# Surrogate-model predictions

[ML-r2SCAN+rVV10] Ca2OBr2 (space group #62): predicted energy band gap = 4.5 eV
[ML-r2SCAN+U] Ba3VO4(NbO4) (space group P-1): predicted energy band gap = 4.1 eV
[ML-r2SCAN+U] Sr2NdCu2NbO8 (space group #140) (remark: 4f levels left out): predicted energy band gap = 1.2 eV
[ML-r²SCAN] Rh5Pd3Sn2 (space group #166): predicted energy band gap = 0.0 eV
[ML-r²SCAN] K2UO2Se2 (space group #12): predicted energy band gap = 1.4 eV
[ML-r²SCAN] SrScRh4 (space group F-43m): predicted energy band gap = 0.0 eV
[ML-r²SCAN] RuIrB (space group Fddd): predicted energy band gap = 0.0 eV
[ML-r²SCAN] KBO3 (space group #14): predicted energy band gap = 4.6 eV
[ML-r²SCAN] Ta8Ti4SbAu7N8 (space group Pmma): predicted energy band gap = 0.0 eV
[ML-r2SCAN+D4] BiAuTe3Cl (space group #164): predicted energy band gap = 0.0 eV
[ML-r²SCAN] HfCo6Sn6 (space group #191): predicted energy band gap = 0.0 eV
[ML-r²SCAN] Mg6SnPb2O12 (space group #7): predicted energy band gap = 1.9 eV
[ML-r²SCAN] DyRh2Ni2 (space group #139) (remark: 4f levels left out): predicted energy band gap = 0.0 eV
[ML-r²SCAN] LaAlGa2GeO8 (space group #7): predicted energy band gap = 4.0 eV
[ML-r²SCAN] BiAu8O4(AsO4)7 (space group #5): predicted energy band gap = 1.9 eV
[ML-r2SCAN+rVV10] Na3I2F (space group #71): predicted energy band gap = 4.4 eV